Surrogate-model predictions

| compound | method | remark | ideal work of separation [J m-2] |
|---|---|---|---|
| Ta2Si(211) on Te(10-10) | surrogate r²SCAN+rVV10 | this method failed a lab check: work of separation | 2.17 |
| Os(0001) on SrMoO4(001) (scheelite structure) | surrogate r²SCAN+rVV10 | this method failed a lab check: a work of adhesion's change between two substrates | 0.95 |